Q: What does ML-r²SCAN give for the SmCo4B(0001) surface (space group P6/mmm)?
A: The surface formation energy is 2.13 J/m2.

Q: What does ML-r²SCAN give for the (001) surface of Fe5Sr2 (space group C2/c)?
A: The surface formation energy is 0.58 J/m2.

Task: estimate the ML-r²SCAN result for the (10-12) surface of Hf3NbAg2 (space group P-3m1).
Answer: surface formation energy 1.79 J/m2

Task: estimate the ML-r²SCAN result for the (114) surface of Er7Sc14Al2ZnSi6 (space group I4/mmm).
Answer: surface formation energy 1.38 J/m2

Q: What does ML-r²SCAN give for the Nb6P7(0001) surface (space group P-6m2)?
A: The surface formation energy is 1.12 J/m2.

Q: What does ML-r²SCAN give for the Ba2PdCuIn4(100) surface (space group Amm2)?
A: The surface formation energy is 0.75 J/m2.

Q: What does ML-r²SCAN give for the Fe2PtSb(111) surface (space group P4/mmm)?
A: The surface formation energy is 0.77 J/m2.

Q: What does ML-r²SCAN give for the Ba2Pd4NiGa3(112) surface (space group P-4m2)?
A: The surface formation energy is 0.81 J/m2.

Q: What does ML-r2SCAN+rVV10 give for the Zn3In3Sb5(212) surface (space group P-42m)?
A: The surface formation energy is 0.60 J/m2.

Q: What does ML-GGA-PBEsol give for the (001) surface of BiSc2O2 (space group I4/mmm)?
A: The surface formation energy is 0.95 J/m2.

Q: What does ML-GGA-PBEsol give for the (331) surface of Li2CuAl (space group Fm-3m)?
A: The surface formation energy is 0.94 J/m2.

Q: What does ML-GGA-PBEsol give for the HfTiN(10-12) surface (space group P63/mmc)?
A: The surface formation energy is 2.12 J/m2.

Task: estimate the ML-r²SCAN result for the Gd3Zr5Si3Se2O2(110) surface (space group P1).
Answer: surface formation energy 1.28 J/m2

Task: estimate the ML-r²SCAN result for the MoMnB2(120) surface (space group Pmmn).
Answer: surface formation energy 2.78 J/m2

Task: estimate the ML-r²SCAN result for the Ti3Pd3Al2(10-11) surface (space group R3m).
Answer: surface formation energy 1.85 J/m2

Q: What does ML-r2SCAN+rVV10 give for the HfH2Se(0001) surface (space group R3m)?
A: The surface formation energy is 0.87 J/m2.